ML-r²SCAN predicts that Er3ThN4 (Cmmm) has an incompressibility of 185 GPa.
ML-r2SCAN+rVV10 predicts that YPtSn (P63mc) has an incompressibility of 112 GPa.
ML-r²SCAN predicts that CuBa3SiTe3 (P21) has an incompressibility of 31 GPa.
ML-r²SCAN predicts that lanthanum fluoride molybdate (LaMoO4F) (C2/m) has an incompressibility of 64 GPa.